Learned estimates of DFT results for materials that may not exist.

hexagonal La3Pd3Cu2 [P-62m] was studied in ML-r²SCAN, where its opaque-surface solar absorptance α_sol equals 44.3 %. orthorhombic Co3CuAl2 [Cmmm] was studied in ML-r²SCAN, where its opaque-surface solar absorptance α_sol equals 42.7 %.